Q: What does ML-HSE06 give for FeBi2MoPd2O8 [P-1]?
A: The estimated energy gap is 0.96 eV.

Q: What does ML-HSE06 give for tetragonal HgBi2 intermetallic [I4122]?
A: The estimated energy gap is 0.00 eV.